| crystal | space group | case | method | remark | result |
|---|---|---|---|---|---|
| Ir1 P1 Zr1 | F-43m | missing P atom (V_P), under the most favorable growth conditions for the defect | ML-r2SCAN with HSE06 band edges | further charges may be stable | defect formation energy of the +2 charge state for E_F at the valence band edge 2.78 eV |
| Cs2 Cu3 K2 O5 Zn3 | P31m | - | ML-r2SCAN+U | - | maximum local magnetic moment 0.334 μB |